# ML estimates for real and hypothetical materials

NaY₂LiS₄ (Imma, No. 74) | ML-DFT (r2SCAN) | electron effective mass m*: 0.52 m_e